crystal & space group & theory & bare plasma frequency ω$_{pl}$ [eV] \\
\hline
Ca-Mg-Cu compound Ca$_3$Mg$_2$Cu$_7$ & R-3m, no. 166 & ML-r2SCAN meta-GGA & 5.09 \\
VMnP & P4/nmm & ML-r2SCAN meta-GGA & 2.40 \\